Calculated results with some random noise added

m-HfO2, complex of the W_Hf substitutional defect and Si substituting for Hf at nearest-neighbour separation by approximate HSE06 → +2/+1 charge-state transition energy above the VBM 2.75 eV
monoclinic ZrO2, first-neighbour pair formed by substitutional Nb on the Zr site and a single Si atom replacing Zr by approximate HSE06 → (+1/0) level measured from the valence band maximum 4.44 eV